{"compound": "amorphous Ge34As32S34", "method": "an ML model of a learned potential", "density [g/cm³]": 3.90}
{"compound": "Al₀.₅₅Si₀.₂₆Sr₀.₁₉O₁.₅₃ glass", "method": "an ML model of a learned potential", "density [g/cm³]": 3.03}
{"compound": "silicon aluminum oxynitride glass (Al/(Si+Al) = 0.35, N/(N+O) = 0.33)", "method": "an ML model of a learned potential", "density [g/cm³]": 2.71}
{"compound": "Si₀.₈₉Ti₀.₁₁Ox glass", "method": "an ML model of a learned potential", "density [g/cm³]": 2.23}
{"compound": "Se₀.₇₁As₀.₁₅Si₀.₁₄ glass", "method": "an ML model of a learned potential", "density [g/cm³]": 3.70}
{"compound": "Ge₀.₆₈Ga₀.₃₂ glass", "method": "an ML model of a learned potential", "density [g/cm³]": 4.85}
{"compound": "Se₀.₈₆Ge₀.₁₁In₀.₀₃ glass", "method": "an ML model of a learned potential", "density [g/cm³]": 4.12}
{"compound": "Se₀.₅₈Te₀.₂₅Si₀.₁₇ glass", "method": "an ML model of a learned potential", "density [g/cm³]": 4.08}